Machine-learning estimates, not calculations

Compound & Functional & Remark & W$_{sep}$ [J/m²] \\
\hline
RuAl(110) on WO$_3$($\bar{1}$01) & surrogate r2SCAN+rVV10 & this method failed a lab check: a work of adhesion's change between two substrates & 1.1 \\
Im-3m Nb(100) on F-43m BAs(100) & surrogate r2SCAN+rVV10 & this method failed a lab check: work of separation & 4.3 \\
ZrRu(110) [Pm$\bar{3}$m]/FeB(001) [Pnma] & surrogate r2SCAN+rVV10 & - & 3.8 \\
RuAl(110) on MoC(10$\bar{1}$1) & surrogate r2SCAN+rVV10 & this method has passed no lab check, and failed one on pairs that react & 4 \\
Fd-3m LaPt2(110) on P63/mmc Tc(0001) & surrogate r2SCAN+rVV10 & - & 3.5 \\
P21/c MoO2(10-1) on Pbcn MgNb2O6(100) & surrogate r2SCAN+rVV10 & this method failed a lab check: work of separation & 0.9 \\
W(110) [Im$\bar{3}$m]/NbGe$_2$(0001) [P6$_2$22] & surrogate r2SCAN+rVV10 & - & 4.6 \\
Rb$_2$PtS$_2$(001) [Immm]/Rh$_2$O$_3$(010) [Pbcn] & surrogate r2SCAN+rVV10 & - & 0.7 \\
ZrTe(10$\bar{1}$0) [P$\bar{6}$m2]/PtSn(10$\bar{1}$1) [P6$_3$/mmc] & surrogate r2SCAN+rVV10 & - & 1.2 \\
P63/mmc Sr(10-11) on R-3m PtCoO2(11-20) & surrogate r2SCAN+rVV10 & - & 2.7 \\
TmN(100) [Fm$\bar{3}$m]/BaNiF$_6$(11$\bar{2}$0) [R$\bar{3}$m] & surrogate r2SCAN+rVV10 & - & 1.9 \\
Ir(111) on ZrO2(100) (polar orthorhombic hafnia structure) & surrogate r2SCAN+rVV10 & this method failed a lab check: a work of adhesion's change between two substrates & 1.4 \\
Ag$_2$F(10$\bar{1}$0) [P$\bar{3}$m1]/Cu$_3$Sn(100) [Pmmn] & surrogate r2SCAN+rVV10 & - & 1.6 \\
Pm-3m LuMg(100) on Cmce CoGe2(110) & surrogate r2SCAN+rVV10 & - & 3.7 \\
CdSe(100) [F$\bar{4}$3m]/CaS(100) [Fm$\bar{3}$m] & surrogate r2SCAN+rVV10 & - & 0.5 \\
Ca$_2$SiO$_4$(100) [Pnma]/BaBr$_2$(100) [Pnma] & surrogate r2SCAN+rVV10 & - & 0.6 \\